Estimated by a model fitted to DFT

crystal	theory	W_sep [J m⁻²]
Fm-3m TaC(100) on Cmcm Zr3AlN(001)	ML-r2SCAN+rVV10	2.97
P-3m1 Sm2O2Se(01-11) on P-3m1 Li2CeP2(10-11)	ML-r2SCAN+rVV10	0.89
cubic TlBr(110) grown on 2H-AgAlO2(10-10)	ML-r2SCAN+rVV10	0.58
tetragonal SnO2(100) grown on rhombohedral IrF3(10-14)	ML-r2SCAN+rVV10	2.23
Pm-3n V3Sn(100) on I4/mcm Mo5Ge3(100)	ML-r2SCAN+rVV10	4.09